Rough figures, taken from calculations and perturbed at random

Calculations on Sr at a site normally held by Hf next to Ca at a site normally held by Hf in monoclinic HfO2 with approximate HSE06 (remark: the host may rearrange around Ca_Hf–Sr_Hf(-1); the host may rearrange around Ca_Hf–Sr_Hf(-2)) yield a position of the -1/-2 level above the VBM of 1.4 eV. Calculations on a nearest-neighbor pair of nitrogen on the oxygen site and a C_Al substitution in α-Al2O3 with approximate HSE06 (remark: C_Al–N_O(+4) has rearranged away from the named sites) yield a thermodynamic +4/0 level above the valence band of 1.78 eV. Calculations on a single Sc atom replacing Al and O on the N sublattice side by side in wurtzite AlN (space group P63mc) with approximate HSE06 yield a binding energy (positive if they attract) (between neutral defects) of 0.91 eV. Calculations on the first-neighbour pair formed by the Zr_Si substitutional defect and P on the Si sublattice in α-quartz SiO2 with approximate HSE06 yield a binding energy (positive if they attract) (between neutral defects) of 0.41 eV. With approximate HSE06, we obtain for Ca in place of one Ga atom paired with a Ga vacancy in wurtzite GaN (remark: Ca_Ga–v_Ga(+2) can rearrange into a lower defect; the host may rearrange around Ca_Ga–v_Ga(+2); Ca_Ga–v_Ga can rearrange into a lower defect) a binding energy with the Fermi level at the valence band's top of 2.62 eV.